Ga (010) coating on Li₂SiO₃ (100) (lithium metasilicate type) by ML-r2SCAN+rVV10 (remark: this method failed a lab check) → work of separation 0.29 J/m²
RbScO2 (R-3m) by ML-r2SCAN → predicted band gap 3.90 eV
SrS₂ (112) [I4/mcm] on a SnS₂ (0001) [P3̄m1] substrate by ML-r2SCAN+rVV10 (remark: this method failed a lab check) → work of separation 0.42 J/m²
SiSn2PtAu2 (I4mm) by ML-r2SCAN → shear modulus 28.1 GPa